1. MnSrO3 [P63/mmc]: ML-HSE06 ion-clamped dielectric constant 5.26
2. melt-quenched amorphous ZnTe (atomic ratio Zn:Te = 16:84): ML-r2SCAN+rVV10 (remark: a learned potential made the glass) mass density 5.63 g cm⁻³